crystal & symmetry & case & functional & remark & result \\
\hline
BaZnGa15Pt35 & P42/mnm & - & ML-r²SCAN & - & plasma frequency 2.81 eV \\
melt-quenched amorphous Hf$_{0.93}$Sc$_{0.07}$O$_{0.79}$N$_{0.79}$ & - & - & ML-r2SCAN+rVV10 & a learned potential made the glass & Young's modulus 165 GPa \\
Sn(100) on Mg2SiO4(100) (olivine structure) & - & - & ML-r2SCAN+rVV10 & this method failed a lab check & work of separation 0.58 J/m² \\
Cs$_2$AsC$_2$(10-13) surface & P-3m1 & from the bulk band edges & ML-HSE06 & - & ionization energy 2.78 eV \\
β-AlGaO$_3$/β-Ga$_2$O$_3$ heterojunction grown on β-Al$_{0.5}$In$_{0.5}$GaO$_3$(001) & - & - & an ML model of a dielectric-dependent hybrid + spin-orbit coupling & this method failed a lab check & hole barrier from the first layer into the second -0.09 eV \\
C$_{16}$H$_{11}$NOS & Cc & v$_\text{O}$, growth conditions most conducive to defect formation & ML-r2SCAN with HSE06 band edges & further charges may be stable & formation energy with Fermi level in mid gap 1.18 eV \\
melt-quenched amorphous (SnO$_2$)$_{0.561}$(In$_2$O$_3$)$_{0.177}$(ZnO)$_{0.22}$(Ga$_2$O$_3$)$_{0.043}$ & - & - & ML-r2SCAN+rVV10 & a learned potential made the glass & density 6.50 g/cm³ \\
Mg3BN3 & P4/mmm & Li on Mg's site & an ML model of the study of a defect (r2SCAN, against HSE06's band edges, with one trapped carrier's self-interaction removed) & further charges may be stable & defect's formation energy in mid-gap, under the growth that favours it 0.40 eV \\
GeVO(AsO$_4$) & P-1 & (01-1) surface & ML-r²SCAN & - & surface energy 0.40 J/m² \\
stack with Sr oxide between amorphous SiO$_2$ and amorphous HfO$_2$ at a coverage of 3.6×10¹⁴ cations/cm² & - & - & ML-r²SCAN & a learned potential made the glass; this method failed a lab check; the HfO2 is largely crystalline & threshold shift -1.148 V \\
K$_2$LiGaAs$_2$ & Ibam & - & ML-r2SCAN and r2SCAN+rVV10 & - & electronic permittivity 6.67 \\
PbZr0.25Sn0.75O3/SrZrO3 on PbHf0.75Sn0.25O3(001) & - & - & an ML model of a dielectric-dependent hybrid + spin-orbit coupling & this method failed a lab check & electron barrier from the first layer into the second 1.26 eV \\
melt-quenched amorphous (Al$_2$O$_3$)$_{0.429}$(TiO$_2$)$_{0.329}$(SrO)$_{0.157}$(HfO$_2$)$_{0.086}$ & - & - & ML-r2SCAN+rVV10 & a learned potential made the glass & Young's modulus 125 GPa \\
SiO$_2$/Ga$_3$Ir interface & - & - & ML-r²SCAN & a learned potential made the glass & unrelaxed work of separation 0.18 J/m² \\
Ca$_2$Y$_2$Se$_5$ & P-3m1 & Pm$_\text{Ca}$, growth conditions most conducive to defect formation & ML-r2SCAN+rVV10 with HSE06 band edges & further charges may be stable & formation energy with Fermi level in mid gap -0.74 eV \\
In$_{0.5}$Al$_{0.125}$Ga$_{0.375}$As$_{0.125}$Sb$_{0.875}$/In$_{0.875}$Al$_{0.125}$As$_{0.125}$Sb$_{0.875}$ heterojunction grown on In$_{0.5}$Al$_{0.125}$Ga$_{0.375}$P$_{0.125}$Sb$_{0.875}$(001) & - & - & ML-HSE06 + spin-orbit coupling & this method failed a lab check & hole barrier from the first layer into the second -0.11 eV \\
Sc$_3$In/AlN (0001) Schottky contact & - & - & ML-r²SCAN & - & interface energy 0.50 J/m² \\
melt-quenched amorphous GeO$_2$–TiO$_2$–SiO$_2$ (70 mol% GeO$_2$, 19 mol% TiO$_2$, 11 mol% SiO$_2$) & - & - & ML-r2SCAN+rVV10 & a learned potential made the glass & Young's modulus 48.7 GPa \\
tetragonal WO$_3$ (001) covered by hexagonal HfB$_2$ (10-11) & - & - & ML-r2SCAN+rVV10 & this method failed a lab check & work of separation 1.72 J/m² \\
YHf$_2$Sc$_4$N$_5$(010) surface & Pmmm & - & ML-r²SCAN & - & work function 2.56 eV \\
CuAu (101)–Ti-terminated TiB$_2$ (0001) interface & - & - & ML-r2SCAN+rVV10 & this method failed a lab check & work of separation 4.26 J/m² \\
Pm-3m CoAl(100) on P-6m2 WC(10-10) & - & - & ML-r2SCAN+rVV10 & this method failed a lab check & work of separation 6.12 J/m² \\
amorphous Ti37Ta32Al31 oxynitride with 32% N & - & - & ML-r2SCAN+rVV10 & a learned potential made the glass & formation energy -2.59 eV/atom \\
In$_{0.875}$Al$_{0.125}$As/GaAs heterojunction grown on GaAs(001) & - & - & ML-HSE06 + spin-orbit coupling & this method failed a lab check & electron barrier from the first layer into the second 0.41 eV \\
Nb$_4$FeGa(112) surface & P4/mcc & - & ML-r²SCAN & - & work function 3.99 eV \\
SnKInSe$_3$ & P6$_3$/m & - & ML-HSE06 & without LO-TO splitting & highest zone-center phonon 229 cm⁻¹ \\
Zr$_5$O$_2$N & C2/c & - & ML-r²SCAN & - & bulk modulus 185 GPa \\
HfSn$_4$O$_{10}$ & P4$_2$/mnm & - & ML-HSE06 & - & predicted band gap 3.50 eV \\
IrP$_2$ (iridium diphosphide) & Pmmn & (110) surface & an ML model of the study of adsorption in HSE06+D4 (starting from r2SCAN's structures) & - & adsorption energy of OH by HSE06+D4 -0.41 eV \\
Sc$_2$NiZnN & P4/mmm & - & ML-r²SCAN & - & formation energy -0.94 eV per atom \\
Sr$_7$HfCl$_{14}$O$_{44}$ & P-1 & - & ML-r²SCAN & - & electronic permittivity 2.62 \\
Li$_3$GdI$_2$Br$_4$(010) surface & P2$_1$/c & - & ML-r²SCAN & - & ionization energy 6.90 eV \\